These calculated values have been blurred a little, so none is exact

When Se on Si's site next to Zn on Si's site in diamond cubic Si in Fd-3m is calculated with approximate HSE06, the binding energy (positive if they attract) (Se_Si(+1) + Zn_Si(-1) → Se_Si–Zn_Si(0)) is 2.03 eV.
When N on O's site next to Ta on Hf's site in monoclinic HfO2 in P21/c is calculated with approximate HSE06, the binding energy (positive if they attract) (Fermi level at the conduction band's bottom) is -0.29 eV.
When the vacancy–Ti complex (V_Si–Ti_Hf) in hafnium orthosilicate in I41/amd is calculated with approximate HSE06 (remark: the host may rearrange around Ti_Hf–v_Si(-5); Ti_Hf–v_Si(-5) may not be converged; Ti_Hf–v_Si can rearrange into a lower defect; v_Si(-4) may not be converged; v_Si can rearrange into a lower defect), the binding energy (positive if they attract) (Fermi level at the conduction band's bottom) is -1.83 eV.
When B on Ge's site next to Sn on Ge's site in zinc-blende SiGe in F-43m (an ordered alloy) is calculated with approximate HSE06 (remark: B_Ge–Sn_Ge(-1) can rearrange into a lower defect; Sn_Ge(0) can rearrange into a lower defect), the binding energy (positive if they attract) (B_Ge(-1) + Sn_Ge(0) → B_Ge–Sn_Ge(-1)) is -0.21 eV.